Rough figures, taken from calculations and perturbed at random

We ran approximate HSE06 on one Ti atom in place of a host Mo atom paired with a single Mo vacancy at nearest-neighbour distance in molybdenite (MoS2) (P63/mmc) (remark: Ti_Mo–v_Mo(-3) may not be converged) and found that its pair binding energy (Ti_Mo(-2) + v_Mo(-1) → Ti_Mo–v_Mo(-3)) is 0.38 eV.
When interstitial O directly beside a single O interstitial in alpha-Al2O3 (R-3c) is calculated with approximate HSE06, the charge-neutral pair binding energy is 0.51 eV.
When interstitially diffusing Pt in charge state +2 in 4H-SiC is calculated with approximate r2SCAN, the migration barrier (within the (0 0 1) plane) is 1.79 eV.
When the 1NN complex of La occupying one Ca site with a single Y atom replacing Ca in alpha-CaF2 is calculated with approximate HSE06 (remark: the host may rearrange around La_Ca–Y_Ca(-1); the host may rearrange around Y_Ca(-1)), the binding energy for La_Ca(0) + Y_Ca(-1) → La_Ca–Y_Ca(-1) is 1.41 eV.
When the first-neighbour pair formed by the H_i defect and N at a site normally held by Ge in germanium is calculated with approximate HSE06 (remark: N_Ge–H_i(-1) may not be converged; at or just beyond a band edge in HSE06), the ε(-1/-2) referenced to the valence band edge is 0.69 eV.
When a nearest-neighbor pair of Sn on the Ga site and Ga on the As site in ZB GaAs is calculated with approximate HSE06 (remark: Ga_As–Sn_Ga(0) can rearrange into a lower defect; Ga_As–Sn_Ga(-1) can rearrange into a lower defect), the position of the 0/-1 level above the VBM is -0.17 eV.
We ran approximate HSE06 on the 1NN complex of the Li-on-Ga substitution with one As atom in place of a host N atom in α-GaN (remark: As_N–Li_Ga can rearrange into a lower defect) and found that its energy gain upon As_N(0) + Li_Ga(-2) → As_N–Li_Ga(-2) is 0.42 eV.
When a vacancy left by a missing O atom and a vacancy left by a missing Si atom side by side in HfSiO4 (I41/amd) is calculated with approximate HSE06 (remark: the host may rearrange around v_O–v_Si(-4); v_O–v_Si(-4) may not be converged; v_O–v_Si can rearrange into a lower defect; v_Si(-4) may not be converged; v_Si can rearrange into a lower defect), the binding energy (attraction positive) for v_O(0) + v_Si(-4) → v_O–v_Si(-4) is 0 eV.